At the ML-DFT (r2SCAN) level, C11H6AgNO4 (P-1) shows an electronic permittivity of 3.4.

At the ML-HSE06, on the structure from r2SCAN+rVV10 level, ordered K₀.₅Rb₀.₅AcMgBr₆ (No. 148) shows an electronic permittivity in HSE06 of 3.1.

At the ML-HSE06, on the structure from r2SCANh level, Mn₂SiC (No. 166) shows an electronic permittivity in HSE06 of 16.

According to ML-HSE06, on the structure from r2SCANh, Sr2FeTeO6 (P-1) has an electronic permittivity in HSE06 of 3.8.

At the ML-DFT (r2SCAN) level, NaBaRhH₆ (No. 216) shows an electronic permittivity of 3.6.

According to ML-hybrid DFT (HSE06), LuSeBr (No. 150) has an electronic permittivity of 4.6.

According to ML-hybrid DFT (HSE06), Ag₃VTe₄ (No. 215) has an electronic permittivity of 7.2.

According to ML-DFT (r2SCAN), Fr₂Li₃MgCdAs₃ (No. 12) has an electronic permittivity by r2SCAN of 7.0.

At the ML-r2SCANh level, AgAl₃As₂O₂ (No. 115) shows an electronic permittivity of 5.9.

At the ML-DFT (r2SCAN) level, KHg2AlTe4 (C2221) shows an electronic permittivity by r2SCAN of 8.

At the ML-DFT (r2SCAN) level, Pr₄Ti₃O₁₂ (No. 1) shows an electronic permittivity by r2SCAN of 5.1.

According to ML-r2SCAN and r2SCAN+rVV10, Ca₃P₂ (No. 62) has an electronic permittivity of 7.1.